| Crystal | Symmetry | Case | Method | Remark | Result |
|---|---|---|---|---|---|
| O27 S3 Sn1 Ti7 Y2 (011) | P2<sub>1</sub>/c, monoclinic | - | ML-r2SCAN+rVV10 | - | ionization potential 6.82 eV |
| monolayer WS2 on VTe2 | - | - | ML-r2SCAN+rVV10 with HSE06 band edges | this method failed a lab check | electron barrier 1.06 eV |
| spinel-structured MgGa<sub>2</sub>O<sub>4</sub>(001) with a Pt(111) overlayer | - | - | ML-r2SCAN+rVV10 with HSE06 band edges | - | electron barrier 2.35 eV |
| Ni6PS2 | P-62m | - | ML-HSE06 | - | estimated band gap 0.00 eV |
| C<sub>16</sub>H<sub>6</sub>F<sub>4</sub>N<sub>4</sub> | C2/c, monoclinic | - | ML-r2SCAN+rVV10 | - | energy of formation -0.15 eV per atom |
| cubic ZnCr<sub>2</sub>O<sub>4</sub>(100) covered by cubic CsF(110) | - | - | ML-r2SCAN+rVV10 with HSE06 band edges | - | valence offset (film less substrate) -1.55 eV |
| SrSnO<sub>3</sub>/LaScO<sub>3</sub> heterojunction (substrate: LaYO<sub>3</sub>(001)) | - | - | an ML model of a dielectric-dependent hybrid with spin–orbit coupling | this method failed a lab check | electron barrier from the first layer into the second 2.75 eV |
| sodium holmium fluoride (001) | P4/nbm, tetragonal | - | an ML model of the study of adsorption in HSE06+D4 (starting from r2SCAN+rVV10's structures) | - | adsorption energy of H by HSE06+D4 2.05 eV |
| AgVO<sub>3</sub>·H<sub>2</sub>O | Pnma, orthorhombic | strontium incorporated on the silver sublattice (Sr<sub>Ag</sub>) | ML-r2SCAN+rVV10 with HSE06 band edges | further charges may be stable | transition level above valence band (+1/0) 2.32 eV |
| Te<sub>43</sub>Se<sub>37</sub>Ge<sub>20</sub> glass | - | - | ML-r2SCAN with HSE06's shift | a learned potential made the glass; this method failed a lab check | estimated Tauc gap 0.96 eV |
| Hf1 Hg6 Mg2 | P-3m1, trigonal | - | ML-PBEsol | - | bulk modulus 69 GPa |
| amorphous Zr60Mo40 oxynitride with 20% N | - | - | ML-r2SCAN+rVV10 | a learned potential made the glass | Young's modulus 123 GPa |
| Al7 In1 N8 | Pm, monoclinic | antisite nitrogen on the aluminum sublattice (N<sub>Al</sub>) | ML-r2SCAN with HSE06 band edges | further charges may be stable | transition level above valence band (0/-1) 2.51 eV |
| Ga2 Li2 S6 Sn1 | Fdd2, orthorhombic | - | ML-r²SCAN | - | energy of formation -0.96 eV per atom |
| Be4 Cs3 F16 K1 Na4 | P2/c, monoclinic | - | ML-r²SCAN | - | hole mass 19.5 m_e |
| Sr5La2O9(O2) | C2/c | - | ML-r²SCAN | - | mean electron mass 1.75 electron masses |
| InAs0.375P0.625/GaAs0.4375P0.1875Sb0.375 on GaAs0.375Sb0.625(001) | - | - | ML-HSE06 with spin–orbit coupling | this method failed a lab check | hole barrier from the first layer into the second -0.57 eV |
| N5 Ti3 Y1 | Cm, monoclinic | - | ML-r²SCAN | - | estimated band gap 0.71 eV |
| Ba1 Mn2 O12 Sr3 W2 | C2/m, monoclinic | - | ML-r2SCAN+U | - | mean electron mass 2.19 electron masses |
| Ga<sub>0.25</sub>Al<sub>0.75</sub>Sb/InAs heterojunction (substrate: InAs<sub>0.25</sub>Sb<sub>0.75</sub>(001)) | - | - | ML-HSE06 with spin–orbit coupling | this method failed a lab check | hole barrier from the first layer into the second 0.11 eV |
| As1 Ba2 O1 Sb1 Sr2 | I4/mmm, tetragonal | - | ML-r2SCAN+rVV10 | without LO-TO splitting | top optical phonon 284 cm⁻¹ |
| O8 V1 Y1 Zr2 (100) | I-4, tetragonal | - | ML-r²SCAN | - | ionization potential 7.23 eV |
| Ca1 Hf1 O7 S2 (001) | C2, monoclinic | - | an ML model of the study of adsorption in HSE06+D4 (starting from r2SCAN's structures) | - | adsorption energy of CO by HSE06+D4 -0.50 eV |
| interface between MoNi<sub>3</sub> and Si(111), with interfacial P | - | - | ML-r2SCAN with HSE06 band edges | this method failed a lab check | electron barrier 0.48 eV |
| Ag2 Ga2 Se3 Te1 | C2, monoclinic | palladium incorporated on the gallium sublattice (Pd<sub>Ga</sub>), in the growth limit that most favours this defect | ML-r2SCAN+rVV10 with HSE06 band edges | further charges may be stable | formation energy with Fermi level in mid gap 1.76 eV |
| Zn2Si5O12 | P2 | (001) surface | ML-RPBE | - | adsorption energy of CO by RPBE -0.38 eV |
| Hf1 In1 Ir1 S1 (10-12) | P-3, trigonal | - | an ML model of the study of adsorption in HSE06 (starting from r2SCAN's structures) | - | adsorption energy of H by HSE06 -0.58 eV |
| Ba1 In2 O7 Sc2 | P4<sub>2</sub>/mnm, tetragonal | vacancy on the barium sublattice (V<sub>Ba</sub>), in the growth limit that most favours this defect | ML-r2SCAN with HSE06 band edges | further charges may be stable | formation energy with Fermi level in mid gap 1.37 eV |
| Co4 Ge2 V1 (10-14) | R-3m, rhombohedral | - | ML-r²SCAN | - | surface energy 1.88 J/m² |
| amorphous As2O5 on GaN | - | - | ML-r2SCAN with hybrid band edges | a learned potential made the glass; this method failed a lab check | electron barrier 1.28 eV |
| ScWMoB6 | P2/m | - | ML-r²SCAN | - | estimated band gap 0.00 eV |
| orthorhombic perovskite-structured YAlO<sub>3</sub>(100) with a Sn(100) overlayer | - | - | ML-r2SCAN+rVV10 | this method failed a lab check | work of separation 0.74 J/m² |